Estimates, from a fitted model

Columns: ML-estimated formation enthalpy [eV/atom]; ML-estimated Debye temperature Θ_D [K]
CaHgPF (space group P4/nmm), -1.78 250
Cr₁.₁₈₅₈Tm₀.₀₂₄₂Te₂ (space group P3̄), -0.39 200
K₃As₇, -0.37 170
Sr₃As₂, -1.24 230
TbAl₃, -0.46 390
BaCaNb₂O₇, -3.18 430
V2Pd2O7, -1.70 300
K₃PO₃, -2.23 300
Mo₆Sb₃₁, -0.02 220
Hf3AuBr3Cl12, -1.61 130
GdY₃CrSb₆, -0.94 230
ScNi₃Al₉, -0.48 580
KCu₂Te₁.₉₅S₀.₀₅, -0.49 170
Na₃MgFeTe₆O₁₆, -1.55 310
Be2RuO4, -2.20 650
LiY2GaO5, -3.18 500